Surrogate-model predictions

ML-predicted HSE06 gives a complex of the Zr_Ga substitutional defect and a single Sn atom replacing Ga at nearest-neighbour separation in zinc-blende GaAs an energy lowering upon pairing, Sn_Ga(+1) + Zr_Ga(+1) + 2 e⁻ → Sn_Ga–Zr_Ga(0) of -0.26 eV.